Estimated by a model fitted to DFT

formula & space group & system & theory & result \\
\hline
InGaZnO$_4$ & P2/m & pair made of N on the O site and K on the Zn site, an ordered alloy & ML-predicted HSE06 hybrid DFT & association energy ((K$_{\mathrm{Zn}}$–N$_{\mathrm{O}}$)′ from K$_{\mathrm{Zn}}$′ + N$_{\mathrm{O}}^{×}$, energy cost of separating the pair) -0.18 eV \\
bixbyite In2O3 & Ia-3 & Be on In's site next to Ca on In's site & ML-predicted HSE06 hybrid DFT & association energy ((Be$_{\mathrm{In}}$–Ca$_{\mathrm{In}}$)′ from Be$_{\mathrm{In}}^{×}$ + Ca$_{\mathrm{In}}$′, energy cost of separating the pair) 0.44 eV \\
4H-SiC & - & pair made of Cr on the Si site and Al on the Si site & ML-estimated HSE06 hybrid DFT & association energy ((Al$_{\mathrm{Si}}$–Cr$_{\mathrm{Si}}$)$^{×}$ from Al$_{\mathrm{Si}}$′ + Cr$_{\mathrm{Si}}^{•}$, energy cost of separating the pair) 0.59 eV \\
hexagonal La$_2$O$_3$ & - & pair made of Sr on the La site and Cu on the La site & ML-predicted HSE06 hybrid DFT & association energy ((Cu$_{\mathrm{La}}$–Sr$_{\mathrm{La}}$)′ from Cu$_{\mathrm{La}}^{×}$ + Sr$_{\mathrm{La}}$′, energy cost of separating the pair) 0.34 eV \\
zinc-blende InP & F-43m & Ga on P's site next to interstitial H & ML-HSE06 hybrid DFT & association energy (E$_F$ at the CBM, energy cost of separating the pair) 1.32 eV \\
α-Al$_2$O$_3$ & R$\bar{3}$c & pair made of La on the Al site and B on the Al site & ML-predicted HSE06 hybrid DFT & association energy ((B$_{\mathrm{Al}}$–La$_{\mathrm{Al}}$)$^{••}$ from B$_{\mathrm{Al}}^{•}$ + La$_{\mathrm{Al}}^{•}$, energy cost of separating the pair) 0.76 eV \\
C-type Y$_2$O$_3$ & - & pair made of Nb on the Y site and Mg on the Y site & ML-estimated HSE06 hybrid DFT & association energy (neutral defects, energy cost of separating the pair) 3.65 eV \\
tetragonal SnO & - & pair made of Be on the Sn site and B on the Sn site & ML-HSE06 hybrid DFT & association energy ((B$_{\mathrm{Sn}}$–Be$_{\mathrm{Sn}}$)$^{×}$ from B$_{\mathrm{Sn}}^{×}$ + Be$_{\mathrm{Sn}}^{×}$, energy cost of separating the pair) 0.39 eV \\
2H-WS2 & P63/mmc & Hf on W's site next to N on S's site & ML-estimated HSE06 hybrid DFT & association energy (neutral defects, energy cost of separating the pair) 0.36 eV \\
beta-Ga$_2$O$_3$ & C2/m & pair made of Li in an interstitial position and Lu on the Ga site & estimated HSE06 hybrid DFT & association energy ((Lu$_{\mathrm{Ga}}$–Li$_{\mathrm{i}}$)$^{•}$ from Lu$_{\mathrm{Ga}}^{×}$ + Li$_{\mathrm{i}}^{•}$, energy cost of separating the pair) 0.06 eV \\
monoclinic ZrO$_2$ & P2$_1$/c & pair made of La on the Zr site and Be on the Zr site & surrogate HSE06 hybrid DFT & association energy ((Be$_{\mathrm{Zr}}$–La$_{\mathrm{Zr}}$)$^{•}$ from Be$_{\mathrm{Zr}}^{•}$ + La$_{\mathrm{Zr}}^{×}$, energy cost of separating the pair) 1.69 eV \\
monoclinic HfO$_2$ & P2$_1$/c & pair made of an O interstitial and Fe in an interstitial position & ML-predicted HSE06 hybrid DFT & association energy ((Fe$_{\mathrm{i}}$–O$_{\mathrm{i}}$)$^{•}$ from Fe$_{\mathrm{i}}^{•}$ + O$_{\mathrm{i}}^{×}$, energy cost of separating the pair) 1.38 eV \\
α-quartz GeO2 & P3121 & Ga on O's site next to Ti on Ge's site & estimated HSE06 hybrid DFT & association energy ((Ga$_{\mathrm{O}}$–Ti$_{\mathrm{Ge}}$)$^{••••}$ from Ga$_{\mathrm{O}}^{••••}$ + Ti$_{\mathrm{Ge}}^{×}$, energy cost of separating the pair) 1.07 eV \\
2H-MoS$_2$ & P6$_3$/mmc & pair made of Na in an interstitial position and P on the S site & ML-HSE06 hybrid DFT & association energy (neutral defects, energy cost of separating the pair) 2 eV \\
Si2N2O & Cmc21 & Zn on Si's site next to interstitial Cu & estimated HSE06 hybrid DFT & association energy ((Zn$_{\mathrm{Si}}$–Cu$_{\mathrm{i}}$)$^{•}$ from Zn$_{\mathrm{Si}}^{×}$ + Cu$_{\mathrm{i}}^{•}$, energy cost of separating the pair) 2.2 eV \\
bromellite (BeO) & - & pair made of C in an interstitial position and B on the Be site & ML-HSE06 hybrid DFT & association energy (neutral defects, energy cost of separating the pair) 4.35 eV \\